However they are worded, all statements below give machine-learned estimates of the named method's results, not calculations or measurements. Some random noise has been added.

The ML-predicted HSE06 functional places the incremental binding energy (separate cluster and interstitial minus the combined complex, all neutral) for a vacancy whose nearest neighbours include one Bi in germanium after capturing a single Ni interstitial at 2.58 eV.
Q: What is the ML-predicted HSE06 binding energy for O at a site normally held by Si directly beside one O atom in place of a host Si atom in SiGe (F-43m) (remark: all defects neutral)? A: 1.2 eV.
Here the binding energy (separated minus paired, all defects neutral) for a defect pair in Si with Mg substituting for Si next to Ni substituting for Si is given by ML-predicted HSE06 as about 1.41 eV.
Our ML-predicted HSE06 estimate of the attachment energy (one extra neutral interstitial joining a neutral cluster, positive if bound) for a vacant site bordered by one Mg in substitutional positions in germanium with an interstitial Cl atom attached is 2.4 eV.
The ML-predicted HSE06 data give the incremental binding energy (separate cluster and interstitial minus the combined complex, all neutral) for the dopant-decorated vacancy Mg3V in Ge (Fd-3m) with one Mn atom in an interstitial position attached as 2.3 eV.
We consider the nearest-neighbour configuration of a substitutional W atom and a single vanadium interstitial in germanium, for which the ML-predicted HSE06 pair dissociation energy (energy needed to split the neutral pair into isolated neutral defects) is 2.2 eV.
ML-predicted HSE06 predicts the neutral-pair binding energy (positive when the pair is more stable than its separate neutral parts) for the Li_i defect and P on the Ge sublattice on neighbouring sites in SiGe, ordered as zinc blende (the real alloy is random) to be about 0.3 eV.
Evaluating the pair binding energy for one Sc atom in an interstitial position and the Co_Si substitutional defect side by side in SiGe (F-43m) (remark: all defects neutral) with ML-predicted HSE06 gives 2.0 eV.
The interstitial detachment energy (cost of moving the added interstitial far from the cluster, all species neutral) for the defect in Si (Fd-3m) made by adding the Ni_i defect to the Al2V complex, according to ML-predicted HSE06, is 2.22 eV.
System: the defect in germanium made by adding one Zr atom in an interstitial position to a cluster of three Sb substituted next to a vacancy; functional: ML-predicted HSE06; neutral-interstitial binding energy: about 1.90 eV.
ML-predicted HSE06 puts the defect-defect binding energy for the Ba-on-Si substitution paired with a single Au atom replacing Ge at nearest-neighbour distance in SiGe (F-43m) (remark: all defects neutral) at 1.6 eV.
Here the pair stabilization energy (energy saved by combining two neutral defects into a neutral complex) for La at a site normally held by Ge as a nearest neighbour of Y on the Si sublattice in SiGe is given by ML-predicted HSE06 as 2.5 eV.
The ML-predicted HSE06 value of the binding energy (separated minus paired, all defects neutral) for the first-neighbour pair formed by the Sc_Ge substitutional defect and an interstitial Ru atom in SiGe is about 2.4 eV.
Within ML-predicted HSE06, the binding energy (drop in energy from two distant neutral defects to one neutral pair) for a single Y atom replacing Si and a single Sb atom replacing Si in adjacent positions in the SiGe, ordered as zinc blende (the real alloy is random) lattice comes to 1.58 eV.
Using ML-predicted HSE06, we find that the neutral-pair binding energy (positive when the pair is more stable than its separate neutral parts) for the nearest-neighbour pair of the Au_Si substitutional defect and Br occupying one Si site in SiGe is 1.4 eV.
For the neutral-state binding energy for the Zr_i defect next to Sn occupying one Si site in SiGe, ordered as zinc blende (the real alloy is random), the ML-predicted HSE06 value is 0.1 eV.
The ML-predicted HSE06 value of the trapping energy (energy released when the neutral cluster binds one more neutral interstitial) for the complex formed when the Pd interstitial joins a vacancy decorated with one P on adjacent substitutional sites in Si is 3.91 eV.
Entry for Sr substituting for Si and F at an interstitial site side by side in silicon: ML-predicted HSE06 binding energy (separated minus paired, all defects neutral) = 2.3 eV.
